Machine-learning estimates for possibly hypothetical materials.

We ran ML-DFT (r2SCAN) on RaLa2O4 [Cmcm, orthorhombic] (remark: without LO-TO splitting) and found that its highest Γ-point phonon frequency is 507 cm^-1.